# ML estimates for real and hypothetical materials

ML-r2SCAN+rVV10 run on Pb(001) on TiN(001) (rock salt structure) (remark: this method failed a lab check) finished: contact angle = 25 deg
ML-r²SCAN run on Nb5Ge2As in I4/mcm finished: reflectance at a wavelength of 550 nm = 50 %